Task: estimate the ML-r²SCAN+rVV10 result for Ca3Y4O9 (R32).
Answer: m_e* 0.67 mₑ

Q: What does ML-r²SCAN+rVV10 give for the single-layer InSe/PtTe interface?
A: The energy per unit area to separate the interface into unrelaxed slabs is 0.31 J/m^2.

Task: estimate the ML-r²SCAN+U result for monoclinic La2InCeO6 (P21/c).
Answer: E_f -3.32 eV/atom

Task: estimate the ML-r²SCAN+U result for orthorhombic FeIrTa2O8 (Cmm2).
Answer: E_f -2.37 eV/atom

Q: What does ML-r2SCAN give for the (100) surface of Na2MoO4 (Fd-3m)?
A: The ionization potential (IP) is 6.71 eV.

Task: estimate the ML-r²SCAN+rVV10 with HSE06 band edges result for Y2S3(10-1) on top of Ag2SiO3(001).
Answer: VBM of the film relative to the substrate 0.55 eV

Task: estimate the ML-r²SCAN+rVV10 result for tetragonal Tl5Te3 (I4/mcm).
Answer: E_f -0.29 eV/atom

Task: estimate the ML model of a learned potential result for amorphous Sc0.36Si0.35Sr0.23Ti0.06O1.278N0.208.
Answer: density 3.55 g/cm^3

Q: What does ML-HSE06 + SOC give for the InP0.9375As0.0625–AlSb0.3125As0.6875 heterointerface, (110) orientation, at the in-plane lattice constant of GaAs (remark: this method failed a lab check)?
A: The VBM of the first layer relative to the second layer is -0.27 eV.

Q: What does ML-r2SCAN give for monoclinic PuV3Zn3Fe3Sn5 (Pc) (remark: without LO-TO splitting)?
A: The top zone-centre optical mode is 275 cm⁻¹.

Task: estimate the ML-r²SCAN+rVV10 result for F-43m ZnS(100) on I4/mmm Sr4As2O(101) (remark: this method failed a lab check).
Answer: interfacial work of separation 1.31 J/m^2

Q: What does ML-r²SCAN+rVV10 give for Ru(0001) bonded to C(0001) (graphite type) (remark: this method failed a lab check)?
A: The interfacial work of separation is 0.87 J/m^2.

Task: estimate the ML-r2SCAN result for MgMo3S4 (P-1).
Answer: average lattice thermal conductivity κ_L at room temperature without isotope scattering (Boltzmann transport equation, r2SCAN) 2.00 W/m-K

Q: What does ML-r2SCAN give for orthorhombic BaAu5Ge2 (010) (Immm)?
A: The surface energy per unit area is 0.60 J/m^2.

Task: estimate the ML-r2SCAN result for (Sm,W)O_x-inserted amorphous SiO2/HfO2 at a cation dose of 3.6×10¹⁴ cm⁻² (50% Sm, 50% W) (remark: a learned potential made the glass; this method failed a lab check; the HfO2 is largely crystalline).
Answer: threshold voltage shift -0.297 V

Q: What does ML-r2SCAN give for the (30-1) surface of Cu2B2Te3S (C2)?
A: The surface energy per unit area is 0.31 J/m^2.

Task: estimate the ML-r2SCAN result for cubic Pd2Si (331) (Fm-3m).
Answer: work function φ 4.73 eV

Q: What does ML-r2SCAN give for the (01-12) surface of Co15Si4Ge12Pt5W4 (R-3m)?
A: The surface energy per unit area is 1.78 J/m^2.

Q: What does ML-r²SCAN with HSE06 band edges give for a N_O center in trigonal CsK2Ho(AsO4)2 (P-3m1) (remark: further charges may be stable; 4f levels left out)?
A: The trap level E_t − E_v (0/-) is 2.85 eV.

Q: What does ML-RPBE give for trigonal MgAl2GaSi2 (10-10) (P3m1)?
A: The H adsorption energy (RPBE) is -0.13 eV.

Q: What does ML-r²SCAN with HSE06 band edges give for a Rh_P center in monoclinic Mg3Si2GeP6 (P2/c) (remark: further charges may be stable)?
A: The trap level E_t − E_v (0/-) is 1.09 eV.

Task: estimate the ML-r²SCAN+U result for monoclinic YCoW2O8 (C2/c) (remark: without LO-TO splitting).
Answer: top zone-centre optical mode 875 cm⁻¹

Q: What does ML-r2SCAN give for monoclinic LuGeSe3 (100) (P21/c) (from the bulk band edges)?
A: The ionization potential (IP) is 5.76 eV.

Task: estimate the ML-r²SCAN+rVV10 result for amorphous Si70Al17Ge13 oxide (remark: a learned potential made the glass).
Answer: density 2.49 g/cm^3

Q: What does ML-r2SCAN give for Se solute in Cu at 650 K?
A: The grain-boundary segregation free energy ΔG_seg is -0.81 eV.

Task: estimate the ML-r²SCAN+rVV10 with HSE06 band edges result for SrF2(110) on top of Gd2O3(110) (remark: 4f levels left out).
Answer: VBM of the film relative to the substrate -3.10 eV

Task: estimate the ML-r2SCAN result for tetragonal ScHfGe (001) (I4/mmm).
Answer: work function φ 2.98 eV

Q: What does ML-r2SCAN give for a neutral Sn vacancy in Y4Sn3Al (P4/mmm) (Sn-rich)?
A: The formation energy is 1.55 eV.

Task: estimate the ML-r²SCAN+rVV10 result for tetragonal Y4Mg3Cu (104) (P4/mmm).
Answer: work function φ 3.59 eV

Task: estimate the ML-r²SCAN+rVV10 result for amorphous Ag11As43Se46 (remark: a learned potential made the glass).
Answer: density 5.11 g/cm^3

Task: estimate the ML-HSE06 result for a Zn_Cu center in stannite CuZn2InSe4 (remark: further charges may be stable).
Answer: trap level E_t − E_v (+/0) 1.44 eV

Task: estimate the ML-evGW0 result for tetragonal CsCa4Sb3O (I4/mcm).
Answer: estimated band gap 2.18 eV